Surrogate-model predictions

1. cuprite Cu2O, one Ni atom in an interstitial position and the C interstitial side by side: surrogate HSE06 defect-pair binding energy for C_i(-2) + Ni_i(0) → C_i–Ni_i(-2) 1.04 eV
2. bixbyite In2O3, Na on In's site next to interstitial K: estimated HSE06 pair binding energy at total charge -1 1.24 eV
3. rhombohedral LaAlO3 in R-3c, Zn substituting for La directly beside substitutional Ca on the La site: ML-estimated HSE06 binding energy (positive if they attract) (between neutral defects) 0.48 eV
4. beta-Ga2O3 in C2/m, substitutional Al on the Ga sublattice paired with a P atom occupying an O site: ML-estimated HSE06 stabilization energy of the pair in Al_Ga(0) + P_O(+1) → Al_Ga–P_O(+1) -0.16 eV
5. monoclinic ZrO2, first-neighbour pair formed by the Sn_Zr substitutional defect and a single La atom replacing Zr: estimated HSE06 binding energy (Fermi level at the conduction band's bottom) -0.17 eV
6. zinc-blende ZnTe, Cl_Te substitution next to Si on the Zn site: ML-estimated HSE06 binding energy of the complex formed via Cl_Te(+1) + Si_Zn(+2) → Cl_Te–Si_Zn(+3) -0.47 eV
7. α-Al2O3, first-neighbour pair formed by a single Na interstitial and Hf at a site normally held by Al: ML-estimated HSE06 energy gain upon Hf_Al(+1) + Na_i(+1) → Hf_Al–Na_i(+2) -0.3 eV
8. monoclinic HfO2 in P21/c, Zr at a site normally held by Hf immediately neighbouring the K interstitial: surrogate HSE06 neutral complex dissociation energy 0.36 eV
9. diamond cubic Si, Al on the Si site next to a vacant Si site: ML-HSE06 binding energy (positive if they attract) (Al_Si(-1) + v_Si(+2) → Al_Si–v_Si(+1)) 1.73 eV
10. zinc-blende CdTe, Ti on Cd's site next to Ti on Cd's site: ML-predicted HSE06 pair binding energy at total charge +2 0.23 eV
11. cubic diamond (C), Ga_C substitution paired with an O_C substitution: ML-HSE06 binding energy (attraction positive) for Ga_C(-1) + O_C(-1) → Ga_C–O_C(-2) 2.52 eV
12. crystalline InGaZnO4, with Ga and Zn ordered in rows, As_Ga-Li_i complex: surrogate HSE06 charge-conserving binding energy for As_Ga(+2) + Li_i(+1) → As_Ga–Li_i(+3) -0.64 eV
13. cubic magnesia (MgO) in Fm-3m, #225, pair made of substitutional Be on the Mg site and the vanadium interstitial: estimated HSE06 E_bind (Be_Mg (q = 0) + vanadium_i (q = +3) → (Be_Mg-vanadium_i) (q = +3), > 0 is attractive) 1.27 eV
14. low quartz (SiO2), Ba_Si-Nb_Si pair: surrogate HSE06 complex binding energy, Ba_Si(-1) + Nb_Si(+1) → Ba_Si–Nb_Si(0) 1.77 eV
15. wurtzite ZnO, Zn_i interstitial beside a Cu_i interstitial: ML-estimated HSE06 binding energy in the neutral charge state -0.19 eV
16. HfZrO4 in Pc, As on Hf's site next to Ti on Hf's site, an ordered alloy: ML-HSE06 complex binding energy with E_F at the conduction band's bottom -0.46 eV